Estimates, from a fitted model

Columns: ML-estimated band gap [eV]; ML-estimated formation enthalpy [eV/atom]; ML-estimated bulk modulus [GPa]; ML-estimated volume per atom V₀ [Å³]; ML-estimated melting point [K]
K₁.₉Rb₀.₁Gd₂Sb₂Se₉ [C2/m, monoclinic] 1.31, -1.1, 28, 28.6, 1048
Rb₃CeI₆ 2.74, -1.7, 11, 49.2, 875
Na5Cr3Se7 1.18, -1.0, 41, 21.6, 1142
MgSiAsN 2.44, -0.74, 100, 15.97, 1539
Eu2ZnGe2Se6O 1.98, -1.3, 42, 25.3, 1198
Ca₀.₅Zn₀.₅N₂C₂ 6.43, -0.18, 27, 19.84, 631
LiTa₃(ScO₃)₄ 2.26, -3.4, 170, 11.36, 2083
Na₀.₃K₀.₇CNO 5.51, -1.1, 20, 15.54, 693
TlAuO2 1.36, -0.49, 110, 16.31, 1227
Gd₃W₀.₉S₀.₁O₆Cl₃ 3.74, -3.0, 110, 15.10, 1653
K(GeH₃)GeH₂ 3.41, -0.02, 12, 16.17, 399
KCs₃S₂ 3.21, -1.3, 16, 39.2, 934
Mg₀.₁Sr₀.₉I₂ 5.24, -1.9, 19, 40.9, 902
La₂CoSbO₇ 1.97, -2.7, 150, 12.78, 1926
Cu₀.₂₆₀₄Ag₀.₁₅₉₆Bi₂Se₃ 0.64, -0.32, 42, 27.6, 928
CsErSiSe₄ [P2₁2₁2₁, orthorhombic] 2.66, -1.4, 22, 29.9, 1313
CsInBr4 3.91, -1.4, 10, 38.6, 682
Nd0.9Gd0.1VO4 3.60, -3.2, 120, 14.38, 1974
Gd0.7Bi0.3OF 4.39, -3.4, 120, 14.02, 1814
MoSe₁.₈₃P₀.₁₇ [P6₃/mmc, hexagonal] 1.28, -0.75, 53, 20.0, 1479
TeN₂ 2.36, 0.69, 23, 18.88, 560
P₂Pt₃S₈ 2.09, -0.38, 19, 22.7, 920
Hg₃As₀.₈P₀.₂Se₄Br 2.15, -0.28, 29, 27.2, 752
K4.8Na1.2ZnSe4 2.84, -1.3, 22, 30.4, 1071
CsPbCl₁.₈₉Br₁.₁₁ 2.71, -1.6, 18, 36.2, 794
BBr₂CsO₃Zn₂ 5.95, -2.0, 26, 24.0, 1044
NaV1.8P0.2Bi3O10 2.57, -1.9, 59, 14.53, 1157
IrCCl2O 2.63, -0.67, 16, 21.2, 580
BaMg₁.₃₁Ni₀.₆₉N₂ 1.21, -0.72, 73, 16.24, 1486
CsAl₃Ag₆Te₁₁In₂ 1.54, -0.45, 33, 31.7, 1040
BaGdAgS₃ 2.54, -1.9, 55, 24.5, 1583
Dy₂Na₂B₂TeO₁₀ 3.99, -2.7, 110, 12.06, 1637